Estimated by a model fitted to DFT

At the ML-predicted hybrid DFT (HSE06) level, a complex of a tungsten-for-gallium substitution and an interstitial nickel atom (W<sub>Ga</sub>–Ni<sub>i</sub>) in zinc-blende GaSb in F-43m shows a binding energy (positive if they attract) (between neutral defects) of 0.17 eV. At the ML-estimated hybrid DFT (HSE06) level, a complex of a beryllium-for-boron substitution and a sodium-for-boron substitution (Be<sub>B</sub>–Na<sub>B</sub>) in cubic BN in F-43m shows a binding energy (positive if they attract) (Be_B(-1) + Na_B(-2) → Be_B–Na_B(-3)) of -1.72 eV. According to surrogate hybrid DFT (HSE06), a complex of an yttrium-for-hafnium substitution and an interstitial copper atom (Y<sub>Hf</sub>–Cu<sub>i</sub>) in o-HfO<sub>2</sub> in Pca2<sub>1</sub> (remark: shallow levels aren't counted) has a transition level above valence band (+2/+1) of 0.68 eV. According to ML-estimated hybrid DFT (HSE06), a complex of a zirconium-for-silicon substitution and an interstitial chromium atom (Zr<sub>Si</sub>–Cr<sub>i</sub>) in β-Si<sub>3</sub>N<sub>4</sub> in P6<sub>3</sub>/m (remark: shallow levels aren't counted) has a transition level below conduction band (+3/+2) of 5.62 eV. According to estimated DFT (r2SCAN), Sr migration by the vacancy mechanism in NiSi in Pnma (orthorhombic, on Si's site, paired with a vacancy of Si) has a migration barrier of 1.93 eV. At the ML-estimated hybrid DFT (HSE06) level, a complex of a boron-for-silicon substitution and an interstitial nitrogen atom (B<sub>Si</sub>–N<sub>i</sub>) in 4H-SiC in P6<sub>3</sub>mc shows a binding energy (positive if they attract) (B_Si(-1) + N_i(+1) → B_Si–N_i(0)) of 2.27 eV. At the ML-estimated hybrid DFT (HSE06) level, a complex of a fluorine-for-phosphorus substitution and a phosphorus-on-indium antisite (F<sub>P</sub>–P<sub>In</sub>) in zinc-blende InP in F-43m shows a binding energy (positive if they attract) (F_P(0) + P_In(+1) → F_P–P_In(+1)) of 1.77 eV. At the surrogate hybrid DFT (HSE06) level, Y on Hf's site next to a vacancy of O in HfSiO4 in I41/amd shows a binding energy (positive if they attract) (Y_Hf(-1) + v_O(-2) → Y_Hf–v_O(-3)) of -0.62 eV. At the ML-hybrid DFT (HSE06) level, a complex of an interstitial chlorine atom and an interstitial nickel atom (Cl<sub>i</sub>–Ni<sub>i</sub>) in c-Si (remark: shallow levels aren't counted) shows a transition level below conduction band (+1/0) of 0.12 eV. According to ML-predicted DFT (r2SCAN), manganese diffusing interstitially in diamond-cubic C in Fd-3m (q = +3) has a migration barrier of 2.02 eV. At the ML-predicted hybrid DFT (HSE06) level, a complex of a molybdenum-for-tungsten substitution and an interstitial manganese atom (Mo<sub>W</sub>–Mn<sub>i</sub>) in 2H-WSe<sub>2</sub> in P6<sub>3</sub>/mmc (remark: shallow levels aren't counted) shows a transition level above valence band (+1/0) of 1.26 eV. At the estimated hybrid DFT (HSE06) level, a complex of a germanium-for-indium substitution and an interstitial cobalt atom (Ge<sub>In</sub>–Co<sub>i</sub>) in cubic In<sub>2</sub>O<sub>3</sub> shows a binding energy (positive if they attract) (Ge_In(+1) + Co_i(+1) → Ge_In–Co_i(+2)) of -0.16 eV. At the estimated hybrid DFT (HSE06) level, hydrogen diffusing interstitially in bulk 2H-MoS<sub>2</sub> in P6<sub>3</sub>/mmc (q = -1) shows a migration barrier of 0.74 eV. According to estimated hybrid DFT (HSE06), a complex of a vacancy on the germanium sublattice and a vacancy on the germanium sublattice (V<sub>Ge</sub>–V<sub>Ge</sub>) in rutile GeO<sub>2</sub> has a binding energy (positive if they attract) (v_Ge(-3) + v_Ge(-3) → v_Ge–v_Ge(-6)) of -0.9 eV. At the surrogate hybrid DFT (HSE06) level, a complex of a bromine-for-oxygen substitution and a hafnium-for-magnesium substitution (Br<sub>O</sub>–Hf<sub>Mg</sub>) in B1 MgO (remark: shallow levels aren't counted) shows a transition level above valence band (+2/+1) of 4.88 eV. According to ML-estimated hybrid DFT (HSE06), Ba on Ga's site next to interstitial Cr in wurtzite GaN in P63mc has a binding energy (positive if they attract) (Ba_Ga(-1) + Cr_i(+1) → Ba_Ga–Cr_i(0)) of 0.88 eV.